- Bi solute in Cu at 750 K: ML-r²SCAN grain boundary segregation free energy -1.02 eV
- O solute in Ir at 500 K: ML-r²SCAN grain boundary segregation free energy -1.43 eV
- Hf solute in Al at 900 K: ML-r²SCAN grain boundary segregation free energy -0.32 eV
- Te solute in Co at 550 K: ML-r²SCAN grain boundary segregation free energy -0.86 eV
- Sb solute in Ru at 900 K: ML-r²SCAN grain boundary segregation free energy -0.75 eV
- Zr in Ag at 500 K: ML-r²SCAN grain boundary segregation free energy -0.16 eV
- I solute in Cu at 600 K: ML-r²SCAN grain boundary segregation free energy -1.28 eV
- Te solute in Cu at 700 K: ML-r²SCAN grain boundary segregation free energy -0.93 eV